Learned estimates of DFT results for possibly hypothetical materials (not calculations)

Formula  Space group  System  Method  Work function [eV]
MgAu₂Zn₄  R3̄m  (101̄4) facet  ML-r2SCAN  4.12